Estimates for ideal, clean interfaces

ML-r2SCAN+rVV10 predicts that Fm-3m Au(100) on Pnma AlO2H(100) (remark: this method failed a lab check: work of separation) has a separation work of 0.38 J m-2.

ML-r2SCAN+rVV10 predicts that P63/mcm Sc5Ge3(0001) on I4/mmm Bi2O2Te(101) (remark: this method failed a lab check: work of separation) has a separation work of 2.75 J m-2.

ML-r2SCAN+rVV10 gives a film of SrAg5 (10-10) [P6/mmm] on GeS (100) [Pnma] (remark: this method failed a lab check: work of separation) a separation work of 0.95 J m-2.

ML-r2SCAN+rVV10 predicts that a film of LaRu2 (111) [Fd-3m] on CaS (100) [Fm-3m] (remark: this method failed a lab check: work of separation) has a separation work of 1 J m-2.

ML-r2SCAN+rVV10 predicts that P-3m1 TiS2(0001) on F-43m CdS(100) has a separation work of 0.33 J m-2.

ML-r2SCAN+rVV10 predicts that a film of TaNi3 (001) [Pmmn] on InF3 (0001) [R-3c] (remark: this method failed a lab check: work of separation) has a separation work of 1.26 J m-2.

ML-r2SCAN+rVV10 predicts that Pnma SnS(100) on F-43m ScNiBi(110) has a separation work of 0.97 J m-2.

ML-r2SCAN+rVV10 gives a film of LaS (100) [Fm-3m] on YB6 (111) [Pm-3m] a separation work of 1.14 J m-2.